Estimated by a model fitted to DFT

Im-3m Fe(100) on Fd-3m LiGa(111) was studied in ML-estimated r2SCAN+rVV10, where its interface separation energy equals 2.48 J/m2.
tetragonal Bi<sub>2</sub>OS<sub>2</sub>(001)/trigonal Nd<sub>2</sub>O<sub>2</sub>Se(01-11) was studied in ML-estimated r2SCAN+rVV10, where its interface separation energy equals 0.69 J/m2.
D03 LaMg<sub>3</sub>(100)/hexagonal PtSn(10-10) was studied in ML-estimated r2SCAN+rVV10, where its interface separation energy equals 2.23 J/m2.
Within ML-estimated r2SCAN+rVV10, rhombohedral NaTmS<sub>2</sub>(10-14)/tetragonal AgLaOS(001) is found to have an interface separation energy of 1.22 J/m2.